A fitted model's guesses (not calculations).

* Cs2 Pd9 Pt3 Se16 Tl6 (Fmmm, No. 69): ML-r2SCAN+rVV10 shifted to the HSE06 gap onset of direct absorption at 10 per μm 1.8 eV
* S6 Tb1 Y3 (P21/m, No. 11): ML-r2SCAN shifted to the HSE06 gap onset of direct absorption at 10 per μm 3.6 eV
* C9H10NO9Lu (P-1): ML-r2SCAN+rVV10 shifted to the HSE06 gap onset of direct absorption at 10 per μm 4.1 eV
* Br2 Ca2 Cd1 O2 (C2/m, No. 12): ML-r2SCAN shifted to the HSE06 gap with spin–orbit coupling onset of direct absorption at 10 per μm 5.3 eV
* Cr2 Cs2 Se6 Sn1 (Pm, No. 6): ML-r2SCAN shifted to the HSE06 gap onset of direct absorption at 10 per μm 2.4 eV
* CaTiP2O7 (P-1): ML-r2SCAN+U shifted to the HSE06 gap onset of direct absorption at 10 per μm 6.0 eV
* Mo1 O6 W1 (P21/c, No. 14): ML-r2SCAN shifted to the HSE06 gap onset of direct absorption at 10 per μm 3.3 eV
* As3 Fe3 Na1 O12 (C2/c, No. 15): ML-r2SCAN+U shifted to the HSE06 gap onset of direct absorption at 10 per μm 2.5 eV
* As2 Cd1 O10 V2 (Pca21, No. 29): ML-r2SCAN+U shifted to the HSE06 gap onset of direct absorption at 10 per μm 4.3 eV
* C8H7AsO2 (P21): ML-r2SCAN+rVV10 shifted to the HSE06 gap onset of direct absorption at 10 per μm 4.5 eV
* C10H8Cl2CdN2 (C2/c): ML-r2SCAN+rVV10 shifted to the HSE06 gap onset of direct absorption at 10 per μm 4.3 eV
* Ca1 La2 O6 Pd1 (R3, No. 146): ML-r2SCAN shifted to the HSE06 gap onset of direct absorption at 10 per μm 3.8 eV
* Al3 Ga2 Li2 O9 Rb1 (P-1, No. 2): ML-r2SCAN shifted to the HSE06 gap onset of direct absorption at 10 per μm 6.7 eV
* Al1 Cl6 Mg1 Sc1 (P-31c, No. 163): ML-r2SCAN+rVV10 shifted to the HSE06 gap onset of direct absorption at 10 per μm 3.4 eV
* As2 Ba1 Mg2 (P-3m1, No. 164): ML-r2SCAN shifted to the HSE06 gap onset of direct absorption at 10 per μm 2.6 eV
* NiMn(MoO3)2 (C2): ML-r2SCAN+U shifted to the HSE06 gap onset of direct absorption at 10 per μm 2.2 eV
* I6 K1 Li1 Th1 (P-31c, No. 163): ML-r2SCAN+rVV10 shifted to the HSE06 gap onset of direct absorption at 10 per μm 4.4 eV
* La2SiPdO6 (Pbcm): ML-r2SCAN shifted to the HSE06 gap onset of direct absorption at 10 per μm 4.3 eV
* C14H14N4 (P-1, No. 2): ML-r2SCAN+rVV10 shifted to the HSE06 gap onset of direct absorption at 10 per μm 4.0 eV
* C13H7F4Y (P-1, No. 2): ML-r2SCAN+rVV10 shifted to the HSE06 gap onset of direct absorption at 10 per μm 3.8 eV
* Cl8 Np2 Pb1 (C2/m, No. 12): ML-r2SCAN+rVV10 shifted to the HSE06 gap onset of direct absorption at 10 per μm 4.7 eV
* As4 Zn1 (P41212, No. 92): ML-r2SCAN shifted to the HSE06 gap onset of direct absorption at 10 per μm 1.8 eV
* Ba3 Co1 O9 Sb2 (P-3m1, No. 164): ML-r2SCAN+U shifted to the HSE06 gap onset of direct absorption at 10 per μm 3.9 eV
* Cd1 Se1 Te1 Zn1 (R3m, No. 160): ML-r2SCAN+rVV10 shifted to the HSE06 gap onset of direct absorption at 10 per μm 3.1 eV
* As1 Br3 F6 (P-1, No. 2): ML-r2SCAN+rVV10 shifted to the HSE06 gap onset of direct absorption at 10 per μm 3.9 eV
* Ba1 Cu1 In1 P2 (P2/m, No. 10): ML-r2SCAN shifted to the HSE06 gap onset of direct absorption at 10 per μm 2.0 eV
* F6 I1 P1 Te6 (P2/c, No. 13): ML-r2SCAN+rVV10 shifted to the HSE06 gap onset of direct absorption at 10 per μm 2.0 eV
* Cl5 La1 Na1 Rb1 (C2/c, No. 15): ML-r2SCAN+rVV10 shifted to the HSE06 gap onset of direct absorption at 10 per μm 6.7 eV
* Hg2CdS3 (Cmc21): ML-r2SCAN+rVV10 shifted to the HSE06 gap onset of direct absorption at 10 per μm 2.4 eV
* Fr1 O8 Pa1 V2 (P-3m1, No. 164): ML-r2SCAN shifted to the HSE06 gap onset of direct absorption at 10 per μm 4.9 eV
* Cs2UI5Cl (I4mm): ML-r2SCAN+U shifted to the HSE06 gap onset of direct absorption at 10 per μm 3.8 eV
* Br8 Ra1 Ru1 Tl2 (C2, No. 5): ML-r2SCAN+rVV10 shifted to the HSE06 gap onset of direct absorption at 10 per μm 1.6 eV